Approximate values from a learned model for materials that may not exist (not first-principles results).

[ML-DFT-r2SCAN] ytterbium erbium cobalt silicide (YbErCoSi2) [R3m, rhombohedral]: tensile modulus = 134 GPa